These calculated values have been blurred a little, so none is exact

With approximate HSE06, we obtain for Ti incorporated on the Hf sublattice next to Y incorporated on the Hf sublattice in hafnium zirconate (HfZrO₄) [Pc, no. 7] (an ordered alloy) a binding energy (neutral defects, positive means attraction) of 0.06 eV.

With approximate HSE06, we obtain for Ge incorporated on the Ga sublattice next to H in an interstitial position in gallium(III) nitride (GaN) a binding energy (Ge_Ga⁺¹ + Hᵢ⁻¹ -> (Ge_Ga–Hᵢ)⁰, positive means attraction) of 0.41 eV.